Estimates, from a fitted model

# ML-estimated thermal conductivity [W/mK]; ML-estimated energy of formation [eV atom⁻¹]
Cu3SnP7: 3.26 -0.16
Cm Sr4GdB3O10: 1.54 -3.3
Y0.437Li0.2622Na0.1748Sr0.125TiO3: 2.05 -3.3
Mg2Ge0.9Si0.1: 4.26 -0.35
Ca4GdAl3O10: 2.09 -3.5
Ag3GeP7: 1.56 -0.09
CeScVMoO8: 2.62 -3.0
BOSbSe2: 1.69 -0.9